Estimated by a model fitted to DFT

| formula | symmetry | system | method | remark | result |
|---|---|---|---|---|---|
| 3C-SiC | #216 | hydrogen-antimony pair (H_{Si}–Sb_{C}) | estimated DFT-HSE06 | - | binding energy Eb ((H_{Si}-Sb_{C})^- formed from H_{Si}^- + Sb_{C}^+ + e⁻, positive if bound) 3.4 eV |
| α-Al2O3 | - | sodium-zirconium pair (Na_{Al}–Zr_{Al}) | estimated DFT-HSE06 | shallow levels aren't counted | (0/-) level relative to the valence band maximum 1.14 eV |
| diamond (C) | - | copper-nickel pair (Cu_{i}–Ni_{i}) | estimated DFT-HSE06 | shallow levels aren't counted | (2+/+) level relative to the valence band maximum 0.66 eV |
| HfO2 | #29 | nitrogen-vacancy pair (N_{O}–V_{Hf}) | ML-DFT-HSE06 | - | binding energy Eb ((N_{O}-V_{Hf})^3+ formed from N_{O}^3+ + V_{Hf}^0, positive if bound) 5.73 eV |